Within ML-DD-RSH-CAM, ScInO3 in P63/mmc is found to have an estimated band gap of 5.19 eV.